Estimates from a network trained on simulations:

1. Se₂Bi(100) surface in Fm3̄m: ML-DFT (r2SCAN) work function φ 5.07 eV
2. Mn₂TaGe₂ in P4/mbm: ML-DFT (r2SCAN) free-carrier plasma frequency 2.85 eV